Estimates, from a fitted model

Columns: ML-estimated E_g [eV]; ML-estimated volume per atom [Å^3]
ZnInAl0.02Ga0.98Te4 [I-4, tetragonal], 1.57 31.3
CsGe3P3, 1.75 26.3
Cs2AgBiBr1.44I4.56, 1.99 41.7
LiBi0.6Ga0.4Te2, 0.48 28.4
Cs2GeI2Cl2, 2.51 40.1
Bi2Cl9Rb3, 3.02 32.0
Cs2Ir(PO4)2, 1.78 16.85
Sb0.2La0.8SI, 2.41 31.6